These notes report only estimates from a machine-learned model of what the named methods would give, not calculations or measurements. Some random noise has been added.

The ML-estimated DFT-r2SCAN result for the segregation energy (final minus initial energy as the dopant leaves the semiconductor interior for the best interface site) of substitutional C on the Si site at the junction of Zr₅Ge₃ and Si(001) (remark: an idealized interface) is -1.2 eV.
With the ML-estimated DFT-r2SCAN functional, the bulk-to-interface segregation energy for one Ni atom in an interstitial position at the boundary between Si(110) and a film of Cr₃Si (remark: an idealized interface) works out to about -2.1 eV.
ML-estimated DFT-r2SCAN | Sb at a site normally held by Si at the interface that Si(110) forms with YGe (remark: an idealized interface) | interface segregation energy (lowest-energy interface site minus semiconductor bulk site) | -1.2 eV
The value we adopt for the ML-estimated DFT-r2SCAN dopant segregation energy of an interstitial H atom at the interface that Si(001) forms with Yb (fcc) (remark: an idealized interface) is -1.6 eV.
Note that the ML-estimated DFT-r2SCAN dopant segregation energy (positive if the dopant prefers the semiconductor interior to every interface site) for the WGe₂ (MoSi2 type)/Si(110) interface with the Cl_i defect (remark: an idealized interface) is about -3.54 eV.
At the ML-estimated DFT-r2SCAN level, the best-site segregation energy for the Li/Ge(110) heterointerface hosting the Pt_i defect (remark: an idealized interface) is -2.54 eV.
The segregation energy (negative when the best interface site is more stable than a site inside the semiconductor) that ML-estimated DFT-r2SCAN assigns to an interface between Ti₂In₅ (relaxed from COD 7222709) and Si(111) containing an interstitial H atom (remark: an idealized interface) is about -1.5 eV.
The short answer is that the ML-estimated DFT-r2SCAN interfacial segregation energy (energy at the preferred interface site, taking the semiconductor interior as zero) for Al on the Si sublattice at the junction of Nb and SiGe(001) (remark: an idealized interface) is -0.9 eV.
In the ML-estimated DFT-r2SCAN description of F at an interstitial site at the plane of contact between ScPd₂Ga (relaxed from COD 1523491) and Si(001) (remark: an idealized interface), the segregation energy (minimum dopant energy over interface sites minus its energy within the semiconductor) is -1.85 eV.
The ML-estimated DFT-r2SCAN result for the segregation energy per dopant atom of the Sc_i defect sitting between the CrGe film and the Si(111) surface (remark: an idealized interface) is -1.2 eV.
Method: ML-estimated DFT-r2SCAN; property: solute segregation energy (energy with the dopant at its preferred interface site less that with it in the semiconductor); structure: the Ag interstitial at the interface of HfGa₃ on Si(110) (remark: an idealized interface); value: -1.89 eV.
Result for an interface between PdGa₅ and Si(110) containing a single Zn atom replacing Si (remark: an idealized interface), ML-estimated DFT-r2SCAN level, interfacial dopant segregation energy: -1.7 eV.
